# Machine-learning estimates (not simulated directly)

Compound	Space group	Case	Functional	Remark	Result
BeGeN2	Pna21, no. 33	-	ML-PBEsol	-	predicted band-gap energy 3.66 eV
NiTi4Hf(3 1 1) surface	P4/mmm, no. 123	-	ML-r2SCAN	-	electron work function 3.92 eV
ZnGa2O4 (100) grown on cubic TaN (100)	-	-	ML-r²SCAN+rVV10	this method failed a lab check	W_sep 2.82 J m-2
amorphous Si0.6Al0.4N1.2 on GaN	-	-	ML-r²SCAN with hybrid band edges	a learned potential made the glass; this method failed a lab check	electron tunneling barrier 1.70 eV
In0.125Ga0.875N/Al0.625Ga0.375N on GaN(0001)	-	-	ML-HSE06 + SOC	this method failed a lab check	Ev(first layer) - Ev(second layer) 0.54 eV
ZnC	P-3m1, no. 164	C diffusion via vacancies, path: the easiest	ML-r²SCAN on a learned potential's paths	-	migration energy barrier 1.66 eV
MgGeP2 (110) with a HfS2 (0001) overlayer	-	-	ML-r²SCAN+rVV10 with HSE06 band edges	-	Ev(film) - Ev(substrate) -0.87 eV
Rh4SrC4	P42/nmc, no. 137	C–Rh antisite pair, charge: 0	ML-r2SCAN	-	formation energy of a pair of neighbouring anti-site defects 3.29 eV